Machine-learning estimates, not calculations

Within ML-estimated r2SCAN+rVV10, Pd(100)/BaZnO2(10-10) (remark: this method failed a lab check: work of separation) is found to have a work of separation W_sep of 1.54 J m-2.
Al3Sc(111)/SiO2(101) (α-cristobalite type) was studied in ML-estimated r2SCAN+rVV10 (remark: this method failed a lab check: a work of adhesion's change between two substrates), where its work of separation W_sep equals 0.29 J m-2.